Machine-learning estimates, not calculations

Calculations on a P_{Ga}-N_{As} pair in GaAs with surrogate HSE06 yield a binding energy (positive if they attract) (N_As(0) + P_Ga(0) → N_As–P_Ga(0)) of 0.82 eV.

Calculations on a V_{Hf}-W_{Hf} pair in ferroelectric orthorhombic HfO2 with ML-estimated HSE06 yield a binding energy (positive if they attract) (W_Hf(-4) + v_Hf(-4) → W_Hf–v_Hf(-8)) of -1.49 eV.

With ML-estimated HSE06, we obtain for a Li_{i}-La_{Al} pair in theta-Al2O3 a binding energy (positive if they attract) (La_Al(+1) + Li_i(+1) → La_Al–Li_i(+2)) of -0.1 eV.

Calculations on a K_{Mg}-B_{Mg} pair in MgO with surrogate HSE06 yield a binding energy (positive if they attract) (B_Mg(+1) + K_Mg(-1) → B_Mg–K_Mg(0)) of 1.25 eV.

Calculations on a Ru_{Si}-Lu_{C} pair in 4H-SiC with surrogate HSE06 yield a binding energy (positive if they attract) (between neutral defects) of 1.98 eV.

With ML-predicted HSE06, we obtain for N on As's site next to interstitial O in cubic BAs [F-43m] a binding energy (positive if they attract) (N_As(0) + O_i(0) → N_As–O_i(0)) of 0.97 eV.

With ML-predicted HSE06, we obtain for a K_{i}-Cl_{O} pair in cuprite Cu2O a binding energy (positive if they attract) (Cl_O(-1) + K_i(+1) → Cl_O–K_i(0)) of 0.65 eV.

Calculations on a vacancy of O next to interstitial Ga in beta-Ga2O3 [C2/m] with ML-estimated HSE06 yield a binding energy (positive if they attract) (v_O(0) + Ga_i(+1) + 2 e⁻ → v_O–Ga_i(-1)) of 1.13 eV.

With ML-predicted HSE06, we obtain for a C_{O}-B_{In} pair in bixbyite In2O3 a binding energy (positive if they attract) (B_In(0) + C_O(+2) → B_In–C_O(+2)) of 2.04 eV.

With estimated HSE06, we obtain for a Sc_{Ga}-I_{O} pair in InGaZnO4 [P2/m] (an ordered alloy) a binding energy (positive if they attract) (I_O(+1) + Sc_Ga(0) → I_O–Sc_Ga(+1)) of 0.14 eV.

Calculations on a Ta_{Ga}-Fe_{Ga} pair in GaN with estimated HSE06 yield a binding energy (positive if they attract) (Fe_Ga(0) + Ta_Ga(+2) → Fe_Ga–Ta_Ga(+2)) of 0.11 eV.

With ML-predicted HSE06, we obtain for a Be_{Ge}-Al_{Ge} pair in Ge a binding energy (positive if they attract) (between neutral defects) of -0.23 eV.

Calculations on a H_{i}-Cl_{C} pair in cubic diamond (C) with surrogate HSE06 yield a binding energy (positive if they attract) (between neutral defects) of 3.66 eV.

With ML-HSE06, we obtain for a F_{N}-B_{N} pair in h-BN [P6_3/mmc] a binding energy (positive if they attract) (B_N(0) + F_N(+1) → B_N–F_N(+1)) of 2 eV.

With ML-HSE06, we obtain for Ge on Y's site next to interstitial Cl in cubic Y2O3 [Ia-3] a binding energy (positive if they attract) (Ge_Y(-2) + Cl_i(-1) → Ge_Y–Cl_i(-3)) of -0.08 eV.

Calculations on interstitial Cr next to interstitial O in diamond cubic Si [Fd-3m] with ML-predicted HSE06 yield a binding energy (positive if they attract) (Fermi level at the conduction band's bottom) of 0.55 eV.

Calculations on a V_{O}-B_{Zr} pair in ordered Hf0.5Zr0.5O2 [Pc] (an ordered alloy) with surrogate HSE06 yield a binding energy (positive if they attract) (B_Zr(-1) + v_O(0) → B_Zr–v_O(-1)) of 0.64 eV.

With estimated HSE06, we obtain for Be on Al's site next to P on N's site in wurtzite AlN [P63mc] a binding energy (positive if they attract) (Fermi level at the conduction band's bottom) of 0.53 eV.

With ML-predicted HSE06, we obtain for Ag on Zr's site next to Sc on Zr's site in monoclinic ZrO2 [P21/c] a binding energy (positive if they attract) (Ag_Zr(-3) + Sc_Zr(-1) → Ag_Zr–Sc_Zr(-4)) of -0.41 eV.

With ML-estimated HSE06, we obtain for C on O's site next to N on O's site in hexagonal La2O3 [P-3m1] a binding energy (positive if they attract) (C_O(+6) + N_O(+1) → C_O–N_O(+7)) of 0.48 eV.

Calculations on a Ni_{i}-Ga_{Ti} pair in rutile (TiO2) with ML-HSE06 yield a binding energy (positive if they attract) (Fermi level at mid-gap) of 0.34 eV.

Calculations on La on Si's site next to Sr on Si's site in HfSiO4 [I41/amd] with surrogate HSE06 yield a binding energy (positive if they attract) (Fermi level at mid-gap) of -0.33 eV.

With estimated HSE06, we obtain for La on Si's site next to Zn on Si's site in Si2N2O [Cmc21] a binding energy (positive if they attract) (Fermi level at mid-gap) of -1.13 eV.

With ML-predicted HSE06, we obtain for a Sc_{Sn}-P_{Sn} pair in rutile SnO2 a binding energy (positive if they attract) (P_Sn(+1) + Sc_Sn(-1) → P_Sn–Sc_Sn(0)) of 0.73 eV.